| formula | space group | case | functional | formation energy of a close antisite pair [eV] |
|---|---|---|---|---|
| Si₂UZn₂ | I4/mmm | paired Si-on-Zn and Zn-on-Si antisites, charge: 0 | ML-r2SCAN | 0.61 |
| GdO₁₉V₇ | P6̄c2 | paired Gd-on-V and V-on-Gd antisites, charge: 0 | ML-r2SCAN | 2.83 |
| TiGa3Si2 | Cmc21 | Ti and Ga on each other's sites, charge: 0 | ML-r2SCAN | 1.89 |
| Bi₂Te₃ (bismuth(III) telluride) | P2₁/m | paired Bi-on-Te and Te-on-Bi antisites, charge: 0 | ML-r2SCAN+rVV10 | 1.11 |
| HfN₂V | P4/mmm | paired Hf-on-V and V-on-Hf antisites, charge: 0 | ML-r2SCAN | 0.20 |
| La₂RuZn | Pnma | paired La-on-Ru and Ru-on-La antisites, charge: 0 | ML-r2SCAN | 2.88 |
| Na₂S₄ScTi | P2/m | paired Na-on-Ti and Ti-on-Na antisites, charge: 0 | ML-r2SCAN+rVV10 | 0.82 |
| AgAuS₃Te | P2₁/c | paired Ag-on-Te and Te-on-Ag antisites, charge: 0 | ML-r2SCAN+rVV10 | 1.37 |
| CaHg₂O₂ | Cmc2₁ | paired Ca-on-Hg and Hg-on-Ca antisites, charge: 0 | ML-r2SCAN | 1.36 |
| Fe3Al2In4 | Cmcm | Al and In on each other's sites, charge: 0 | ML-r2SCAN | 0.16 |
| La₂Rh₃Sb₅ | Ibam | paired Rh-on-Sb and Sb-on-Rh antisites, charge: 0 | ML-r2SCAN | 2.52 |
| Na₄O₁₂TaV₃ | R3 | paired V-on-Ta and Ta-on-V antisites, charge: 0 | ML-r2SCAN | 0.71 |
| Ba2CuO2Br | R-3m | Br and O on each other's sites, charge: 0 | ML-r2SCAN+rVV10 | 3.19 |
| Pt₂Zr | Pnma | paired Zr-on-Pt and Pt-on-Zr antisites, charge: 0 | ML-r2SCAN | 2.53 |
| Bi4CdTe7 | P-3m1 | Cd and Bi on each other's sites, charge: 0 | ML-r2SCAN | 0.55 |
| O₈Ru₃Zr | Immm | paired Ru-on-Zr and Zr-on-Ru antisites, charge: 0 | ML-r2SCAN | -0.05 |
| N₂Nb₃Y₂Zr | P3m1 | paired Nb-on-Zr and Zr-on-Nb antisites, charge: 0 | ML-r2SCAN | 0.04 |
| Sb₂Te₃ (antimony tritelluride) | R3̄m | paired Sb-on-Te and Te-on-Sb antisites, charge: 0 | ML-r2SCAN+rVV10 | 0.86 |
| S₂Se₂Te₁₅Y₂Zn₁₆ | Immm | paired Te-on-Se and Se-on-Te antisites, charge: 0 | ML-r2SCAN+rVV10 | -0.17 |
| K(IF5)2(HF2) | I4/mcm | F and I on each other's sites, charge: 0 | ML-r2SCAN | 1.32 |
| τ-boride Al₃B₆Co₂₀ | - | paired Al-on-Co and Co-on-Al antisites, charge: 0 | ML-r2SCAN | 0.20 |
| BiTeO4 | C2 | Bi and Te on each other's sites, charge: 0 | ML-r2SCAN | 0.20 |
| BaTi2Si3P2Au5 | Cmcm | Au and Si on each other's sites, charge: 0 | ML-r2SCAN | 1.05 |
| stannite CZTSe | - | paired Cu-on-Zn and Zn-on-Cu antisites, charge: 0 | ML-r2SCAN | 0.13 |
| CoPtSe₂ | R3̄m | paired Co-on-Pt and Pt-on-Co antisites, charge: 0 | ML-r2SCAN+U | 0.76 |
| GeRu | Pnma | paired Ge-on-Ru and Ru-on-Ge antisites, charge: 0 | ML-r2SCAN | 2.95 |
| Fe₃Ta₂Y | P4/mmm | paired Ta-on-Fe and Fe-on-Ta antisites, charge: 0 | ML-r2SCAN | 1.12 |
| ordered CoGe₀.₇₅Si₀.₂₅ | P2₁/m | paired Ge-on-Si and Si-on-Ge antisites, charge: 0 | ML-r2SCAN | -0.03 |
| GaMoO₆Sr₂ | P2₁/c | paired Ga-on-Mo and Mo-on-Ga antisites, charge: 0 | ML-r2SCAN+U | 0.37 |
| AuCHfZr | P3̄ | paired Zr-on-Au and Au-on-Zr antisites, charge: 0 | ML-r2SCAN | 2.98 |
| Cd₂Ge₂Sr | I4/mmm | paired Sr-on-Ge and Ge-on-Sr antisites, charge: 0 | ML-r2SCAN | 2.89 |
| CoGa₃La₄O₂₄W₄ | P4̄ | paired Ga-on-La and La-on-Ga antisites, charge: 0 | ML-r2SCAN | 2.86 |